Estimated by a model fitted to DFT

surrogate HSE06 gives the complex formed by an Y dopant on a C site and a vanadium dopant on a Si site in 4H-silicon carbide a binding energy (positive if they attract) (between neutral defects) of 1.66 eV.
ML-predicted HSE06 gives the H_i–Te_C center in cubic diamond (carbon) (remark: shallow levels aren't counted) a transition level above valence band (+1/0) of 4.4 eV.
ML-HSE06 predicts that K on Hf's site next to a vacancy of Hf in HfO2 in Pca21 has a binding energy (positive if they attract) (between neutral defects) of 1.53 eV.
ML-estimated HSE06 gives the Cu_Zr–Ba_Zr center in m-zirconium dioxide a binding energy (positive if they attract) (Ba_Zr(-2) + Cu_Zr(-2) → Ba_Zr–Cu_Zr(-4)) of 0.11 eV.